Estimates, from a fitted model

For each compound: ML-estimated fundamental gap [electronvolts]; ML-estimated characteristic Debye temperature [K]; ML-estimated polycrystalline bulk modulus [GPa]; ML-estimated Young's modulus E [GPa]; ML-estimated formation enthalpy per atom [eV atom⁻¹]
YbMnS3: 1.06, 290, 67, 80, -1.52
rubidium cobalt sulfide Rb₂Co₃S₄ [Ibam]: 1.29, 230, 30.7, 43.8, -0.85
indium silver sulfide InAg₂S₄: 1.46, 190, 53, 37.9, -0.34
BiOCl₀.₄F₀.₆: 3.44, 220, 70, 81, -1.68
Nd0.15Ga0.85CuSe2: 1.67, 250, 65, 70, -0.67
indium europium nitride In₀.₄₃Eu₀.₅₇N: 1.38, 360, 149, 178, -0.88
magnesium scandium tungsten nitride Mg₂Sc₃W₂N₇: 1.34, 610, 216, 381, -1.48
Te₀.₁₂MoSe₁.₈₈: 1.44, 250, 48.1, 82, -0.74
AgVSe2F6: 2.08, 200, 23.4, 28.5, -1.90
Ba2Sb0.6P1.4Se5: 1.99, 180, 28.6, 37.3, -1.21
GaSeCl [Pnnm]: 3.18, 190, 21.8, 30.9, -1.06
rubidium zinc nitride RbZnN: 1.27, 280, 50, 76, -0.15
K₃Nb₂PSe₁₁: 1.58, 170, 18.5, 24.6, -0.82
La₄Ge₃Se₆O₆: 2.46, 260, 63, 76, -2.26
SrCaSO₅: 6.39, 420, 69, 83, -2.74
cesium sodium arsenide CsNa₂As: 0.70, 170, 19.7, 21.5, -0.50
nickel ruthenium palladium fluoride NiRu₀.₂Pd₀.₈F₆: 2.00, 330, 40.2, 68, -1.79
Cr3Fe2C3N11: 1.70, 460, 88, 104, -0.09
potassium cesium chloride K₀.₈Cs₀.₂Cl: 8.14, 200, 17.6, 22.3, -2.27
sodium tin magnesium selenide Na₂Sn₂Mg₃Se₈: 2.17, 200, 28.7, 36.3, -1.02
Nd1.6Sc0.4O3: 5.00, 410, 145, 164, -3.81
Sr₀.₈Ba₃.₂LaGe₃SbSe₁₃: 1.84, 200, 32.7, 43.1, -1.32
Pd₀.₃₅Zn₀.₆₅I₂O₆: 2.01, 240, 34.8, 48.3, -0.57
Ge₀.₉₂P₀.₀₈H₄: 6.85, 230, 6.9, 12.5, 0.14
ytterbium molybdenum oxide Yb₃MoO₇: 2.81, 400, 152, 177, -3.26
Ga₀.₇Hg₀.₃Sb₀.₉Te₀.₁: 0.35, 220, 57, 67, -0.16
titanium iron phosphide TiFe₄P₁₂: 0.10, 700, 156, 297, -0.53
samarium gallium oxide SmGaO₃: 4.94, 510, 185, 232, -3.09
magnesium lithium chromium oxide Mg₀.₉₄Li₀.₀₆Cr₂O₄: 3.09, 630, 190, 193, -2.63
YAsPd [F4̄3m]: 0.42, 280, 108, 123, -1.27
GeBiSeI₃: 1.13, 130, 18.7, 23.6, -0.37
Tl₁.₆Rb₀.₄TeS₃: 1.81, 140, 19.8, 26.2, -0.34